According to ML-HSE06, Ti on Sr's site in SrZnPF [P4/nmm] (remark: further charges may be stable) has a (0/-1) CTL above the VBM of 1.69 eV.
At the ML-HSE06 on a learned potential's paths level, Mn migration by the interstitial mechanism in Mn2VS3 [R-3m] (charge: 2, path: the easiest) shows a diffusion energy barrier of 0.88 eV.
According to ML-r²SCAN+rVV10, Ca2Ba2P2Se [P3c1] (remark: without LO-TO splitting) has a maximum zone-center phonon frequency (no LO-TO splitting) of 274 cm-1.
At the ML-r²SCAN with HSE06 band edges level, the rhodium silicide/O-terminated diamond(100) contact (remark: this method failed a lab check) shows an n-type SBH of 2.96 eV.